Machine-learning estimates, not calculations

We ran surrogate HSE06 on Y occupying one Hf site and the F interstitial on neighbouring sites in Hf0.5Zr0.5O2 in hafnia's polar orthorhombic form, with Hf and Zr in alternate (001) planes and found that its binding energy associated with Y_Hf(-1) + F_i(-1) → Y_Hf–F_i(-2) is 0.22 eV. When Co migration by the interstitial mechanism in SiC in F-43m (3C, charge +1) is calculated with surrogate r2SCAN, the migration enthalpy is 2.53 eV. When K occupying one Hf site as a nearest neighbour of P on the O sublattice in polar orthorhombic HfO2 is calculated with ML-estimated HSE06, the binding energy at E_F = the conduction band's bottom is -0.36 eV. When one Si atom in place of a host Zr atom as a nearest neighbour of substitutional Ba on the Zr site in monoclinic ZrO2 is calculated with ML-predicted HSE06 (remark: shallow levels aren't counted), the 0/-2 thermodynamic level below the CBM is 3.32 eV.